LiZn2GaS4 (space group I-42m) | ML-DFT (r2SCAN) | volume 19.7 Å³/atom
Ag5Nb3Mg5HfLa6 (space group P63/mmc, hexagonal) | ML-DFT (r2SCAN) | longitudinal sound speed 3.70 km/s
CaAgCoF6 (space group C2) | ML-r2SCAN+U | Young's modulus 41.8 GPa
Ni3Na2F8 (space group C2/m, monoclinic) | ML-DFT (r2SCAN) | magnetisation 0.302 T